Machine-learning estimates, not calculations

With surrogate HSE06, we obtain for an interstitial Al atom and Y occupying one Al site side by side in θ-Al2O3 (C2/m) a binding energy with the Fermi level at the conduction band's bottom of 0.98 eV.
With ML-predicted HSE06, we obtain for N on O's site next to a vacancy of Hf in polar orthorhombic HfO2 a binding energy for N_O(+3) + v_Hf(0) → N_O–v_Hf(+3) of 5.73 eV.
Calculations on C_O–V_O pair [-2] in Y3Al5O12 (garnet) with ML-predicted r2SCAN yield a migration barrier of 3.49 eV.
Calculations on a vacant Hf site beside Fe substituting for Hf in HfZrO4 (Pc) (an ordered alloy) with surrogate HSE06 yield a binding energy (positive if they attract) (Fe_Hf(-1) + v_Hf(-2) → Fe_Hf–v_Hf(-3)) of 0.09 eV.